Calculated results with some random noise added

When a complex of C on the O site and a N atom occupying an O site in monoclinic HfO2 in P21/c is calculated with approximate HSE06 (remark: a level of C_O–N_O may be missing), the binding energy (positive if they attract) (C_O(+3) + N_O(-1) → C_O–N_O(+2)) is 2.89 eV.